Estimates for ideal, clean interfaces

Within ML-r2SCAN+rVV10, P2/c ZnWO4(010) on P-31m CdAs2O6(10-10) is found to have a work of separation W_sep of 0.8 J/m².